Rough figures, taken from calculations and perturbed at random.

We consider the amorphous Al0.8Si0.2O1.6–4H-SiC interface (remark: a learned potential made the glass), for which the approximate r2SCAN with hybrid band edges hole barrier is about 3.31 eV.
The hole barrier obtained with approximate r2SCAN with HSE06 band edges for Hf5Ga3 on top of GaAs (110) (remark: this method failed its lab check) is 1.05 eV.
With approximate r2SCAN+rVV10 with HSE06 band edges, the hole barrier for orthorhombic ScAlN2 (100) [wurtzite (11-20)] covered by hexagonal Ti (0001) (remark: this method failed a lab check: a barrier's change between two metals on one substrate) is about 2.86 eV.
For a system consisting of Ir on top of α-Ga2O3 (11-20) (remark: this method failed its lab check), the approximate r2SCAN with HSE06 band edges hole barrier is about 2.9 eV.
Next is the Au (111)/monolayer arsenene junction (remark: this method failed a lab check: a barrier's change between two contacts, against spectra), where approximate r2SCAN+rVV10 with HSE06 band edges puts the hole barrier at about 1.70 eV.
Method: approximate r2SCAN with HSE06 band edges; property: hole barrier; structure: Hf2Au on top of AlGaAs2 (001) (remark: this method failed its lab check); value: about 1.14 eV.
The approximate r2SCAN with HSE06 band edges hole barrier for a HfIr gate electrode on amorphous Al2O3 (remark: a learned potential made the glass; doubtful) is 3.9 eV.
Property: hole barrier; system: MoIr3 on top of ZnO (10-10) (remark: this method failed its lab check); approximate r2SCAN with HSE06 band edges value: about 2.0 eV.
With approximate r2SCAN+rVV10 with HSE06 band edges, the hole barrier for Pm-3m LaZn(110) on I-42d CaGeN2(110) (remark: this method failed a lab check: a barrier's change between two metals on one substrate) is 1.03 eV.
